Surrogate-model predictions

Task: estimate the ML-estimated r2SCAN+rVV10 result for Pmmn Cu3Al(100) on P63/mmc InSe(0001) (remark: this method failed a lab check: work of separation).
Answer: work of separation W_sep 0.52 J m-2